- Ca4Ni5O10 (space group P-1, #2), (010) facet: ML-r2SCAN VBM depth below vacuum 4.03 eV
- BaPbS4Si (space group P21/m, #11), (001) facet, from the bulk band edges: ML-HSE06 VBM depth below vacuum 5.12 eV
- In0.25Al0.125Ga0.625As/Al0.75Ga0.25As0.6875P0.3125 heterojunction, strained to In0.5625Ga0.4375Sb (001): ML-HSE06 + SOC (remark: this method failed a lab check) CBM of the second layer relative to the first layer 0.41 eV
- amorphous Ti24.4Hf5.2Sr3.8Ta1O65.6: ML-r2SCAN+rVV10 (remark: a learned potential made the glass) density 5.03 g/cm³
- GaRbS3 (space group C2, #5): ML-r2SCAN predicted band gap 2.79 eV
- Ba2YPaO6 (space group Fm-3m), neutral Pa vacancy, Pa-rich: ML-r2SCAN E_form 16.28 eV
- Sn(100) on C(111) (diamond structure): ML-r2SCAN+rVV10 with HSE06 band edges Schottky barrier Φ_n 3.90 eV
- ZnNiSiO4 (space group Cmcm): ML-HSE06 predicted band gap 4.58 eV
- GaPO4(0001) [P3121] with a Ni3Se2(10-11) [R32] overlayer: ML-r2SCAN+rVV10 with HSE06 band edges (remark: this method failed a lab check) Schottky barrier Φ_n 2.97 eV
- BaSnF6(11-20) [R-3] with an Ir2P(110) [Fm-3m] overlayer: ML-r2SCAN+rVV10 with HSE06 band edges (remark: this method failed a lab check) Schottky barrier Φ_n 1.44 eV
- HgNa4Te2 (space group P4/mmm, #123), (001) facet: ML-r2SCAN+rVV10 specific surface energy 0.28 J/m²
- Ir3W5C2N (space group C2221), W migration by the vacancy mechanism, path: the easiest: ML-r2SCAN on a learned potential's paths migration energy 3.33 eV
- amorphous Si25.9B4.7P3O66.4: ML-r2SCAN+rVV10 (remark: a learned potential made the glass) modulus of elasticity 56 GPa
- Nb2Se3 on GaP(001): ML-r2SCAN with HSE06 band edges (remark: this method failed a lab check) Schottky barrier Φ_n 1.27 eV
- amorphous Nb19.5Ge7.2Zr3.3O69.9: ML-r2SCAN with HSE06's shift (remark: a learned potential made the glass; this method failed a lab check) predicted E_g (Tauc) 4.34 eV
- cubic O7V2Zr (space group Pa-3, #205): ML-r2SCAN+U+rVV10 shear modulus of elasticity 30.4 GPa